Values estimated by a neural network (not first-principles results)

Formula; Symmetry; Theory; Result
monoclinic CaCeFeTaO6; Pc, no. 7; ML-r²SCAN+U and HSE06; frequency ω of the strongest infrared-active mode 309 cm-1
monoclinic Ca4Ir3Pt; Cm, no. 8; ML-r2SCAN meta-GGA; fraction of incident sunlight absorbed by an opaque specimen 52.4 %
Sr2In8Fe2Co4Ag3; P-62m; ML-r2SCAN meta-GGA; position of the lowest plasmon resonance 11.5 eV
monoclinic Lu2PClO3F4; Cc, no. 9; ML-r2SCAN meta-GGA; birefringence Δn 0.112